# Predictions of a model fitted to DFT for real and hypothetical materials

ML-HSE06 predicts that tetragonal MgTiNi2Bi2 (I-42d) has a high-frequency dielectric constant of 24.2.

ML-r2SCAN predicts that La and As on each other's sites in LaIrAs2 (Cmcm) (charge: 0) has a formation energy of a pair of neighbouring anti-site defects of 3.71 eV.

ML-r2SCAN predicts that hexagonal NaAg3Hf2O6 (P6322) (at 300 K) has a phonon thermal conductivity of the isotopically pure crystal of 4.5 W/(m·K).

ML-r2SCAN gives Co3RuAl4 (P4/mmm) an estimated energy band gap of 0.00 eV.

ML-r2SCAN+rVV10 with HSE06 band edges gives P2/c MgWO4(010) on R-3m Bi2Te3(0001) a valence band discontinuity ΔEv (positive if higher in the film) of -2.47 eV.

ML-r2SCAN+rVV10 with HSE06 band edges predicts that Im-3m Nb(110) on I4/mcm SrS2(001) (remark: this method failed a lab check) has an n-type Schottky barrier height of 1.44 eV.

ML-r2SCAN+rVV10 with HSE06 band edges predicts that rhombohedral SmSI (0001) contacted by cubic LaPt2 (111) (remark: this method failed a lab check; 4f levels left out) has an n-type Schottky barrier height of 0.38 eV.

ML-r2SCAN+rVV10 gives trigonal CsCaScBr6 (P312) an estimated energy band gap of 3.77 eV.

ML-r2SCAN predicts that the orthorhombic La3GaSn (101) surface (Pnma) has an E_vac − EF of 2.89 eV.

ML-r2SCAN+rVV10 gives face-centered cubic Au (100) grown on tetragonal TiAl3 (001) (remark: this method failed a lab check) a work of interfacial separation of 3.79 J/m^2.

ML-r2SCAN+U gives triclinic Na5Fe3Sb2O10 (P1) (remark: without LO-TO splitting) a highest-frequency Γ mode without LO–TO splitting of 636 1/cm.

ML-r2SCAN with HSE06 band edges gives the point defect Ga_Al in monoclinic Al2Ge2O7 (C2/c) (in the growth that favours it most) (remark: further charges may be stable) a defect formation energy E^f for a mid-gap Fermi level of 0.14 eV.

ML-r2SCAN+U gives orthorhombic Cs12Mg2Ti3Sn3O20 (Amm2) an enthalpy of formation of -2.25 eV/atom.

ML-r2SCAN and HSE06 predicts that tetragonal Ba2AgNbO6 (I4/m) has an εs of 40.5.

ML-r2SCAN predicts that monoclinic CaCuV2O7 (Pm) (at 300 K) has a phonon thermal conductivity of the isotopically pure crystal of 2.08 W/(m·K).

ML-r2SCAN predicts that cubic Ni7Sn (I-43m) has an incompressibility of 195 GPa.

ML-r2SCAN+rVV10 with HSE06 band edges gives 1L-MoSi2N4 on a TaC (100) electrode (remark: this method failed a lab check) an n-type Schottky barrier height of 0.01 eV.

an ML model of a dielectric-dependent hybrid + SOC predicts that β-Al0.25In0.5Ga1.25O3/β-Al1.5Ga0.5O3 on β-Al0.5Ga1.5O3(001) (remark: this method failed a lab check) has a valence band discontinuity ΔEv (positive if higher in the first layer) of 0.56 eV.

ML-r2SCAN+rVV10 predicts that monolayer phosphorene on ZrTe2 has an energy per unit area to separate the interface into unrelaxed slabs of 0.28 J/m^2.

ML-HSE06 + SOC gives the Ga0.875Al0.125As–In0.125Al0.875As0.5Sb0.5 heterointerface on AlP0.0625Sb0.9375(001) (remark: this method failed a lab check) a conduction band discontinuity ΔEc (positive if higher in the second layer) of 0.88 eV.

ML-r2SCAN predicts that the hexagonal Ba13Cu3SnAu2 (10-10) surface (P63/mmc) has a surface energy σ of 0.36 J/m^2.

ML-r2SCAN gives W5Al3 (P4/mmm) an ωp of 4.12 eV.

ML-r2SCAN predicts that the hexagonal Ti2SB6 (21-30) surface (P6/mmm) has a surface energy σ of 2.02 J/m^2.

ML-r2SCAN and r2SCAN+rVV10 predicts that Ba2SrAl2As4 (C2/m) has a high-frequency dielectric constant of 9.1.